To the reader: each result here is what a machine-learned model estimates the named functional would give, not a calculation or measurement. Some random noise has been added.

Evaluating the pairing energy (neutral defects, energy cost of separating the pair) for phosphorus substituting for nitrogen paired with a hafnium interstitial in sinoite (Si2N2O) with ML-predicted HSE06 gives 1.3 eV.
The ML-predicted HSE06 result for the binding energy (positive if they attract) (between neutral defects) of F on Si's site next to Ta on Ge's site in zinc-blende SiGe (F-43m, an ordered alloy) is 2.3 eV.
What does ML-predicted r²SCAN give for the interfacial work of separation (both surfaces relaxed, impurity retained by the one that binds it more strongly) of Cu(111) bonded to In2O3(01-12) (corundum type) with 8.7 atoms/nm² of Cr in between (remark: not checked against measurements)? about 2.0 J m⁻².
With the ML-predicted r²SCAN functional, the interface segregation energy (lowest-energy interface site minus semiconductor bulk site) for the As-on-Si substitution at the buried interface of Ir (fcc)-covered SiGe(110) (remark: an idealized interface) works out to about -1.0 eV.
The predicted E$_{b}$ for neutral defects (positive means attraction) for a titanium–nitrogen defect pair ($\mathrm{Ti_{i}}$–$\mathrm{N_{i}}$) in zinc-blende ZnSe (F-43m, cubic), using ML-predicted HSE06, is 4.88 eV.
In ML-predicted HSE06, the pairing energy for neutral defects (isolated defects minus complex) associated with a pair made of a platinum dopant on a germanium site and a sodium interstitial defect in zincblende SiGe (ordered alloy phase) is 1.59 eV.
The short answer is that the ML-predicted r2SCAN+rVV10 relaxed work of separation for the CuZn(110)/rock salt-structured ZrN(001) interface after the addition of 6.4 atoms of S per square nanometre (remark: this method has passed no lab check, and failed one on pairs that react) is 1.8 J m⁻².
Next is the complex formed when an extra Cu atom between lattice sites joins a vacancy with four Se on neighbouring lattice sites in diamond-cubic Ge (remark: all defects neutral), where ML-predicted HSE06 puts the interstitial-to-cluster binding energy at 1.8 eV.
The binding energy (positive if they attract) (between neutral defects) that ML-predicted HSE06 assigns to interstitial Ni next to interstitial Pd in theta-Al2O3 (C2/m) is about 1.6 eV.
The ML-predicted HSE06 data give the binding energy of the complex (neutral pair from neutral constituents, positive if bound) for a silicon vacancy neighboring a nickel interstitial defect (V(Si)–Ni(i)) in zincblende Si0.5Ge0.5 (ordered alloy) as 3.3 eV.
Our ML-predicted HSE06 estimate of the binding energy of the complex for neutral pair from neutral constituents (energy released on pairing) for the complex formed by Re at the Si position and the vanadium interstitial in zinc-blende SiGe (an ordered alloy) is 2.30 eV.
What does ML-predicted HSE06 give for the E_bind (energy released on pairing) for neutral pair from neutral constituents of the Cl interstitial next to Zr at a substitutional site (Cl_{i}–Zr_{Ge}) in α-Ge? 2.0 eV.
This section concerns the Re/Si(001) heterointerface hosting B on the Si sublattice (remark: an idealized interface), whose dopant segregation energy (best interface site relative to the semiconductor interior, negative if the interface is preferred) in ML-predicted r²SCAN is -0.79 eV.
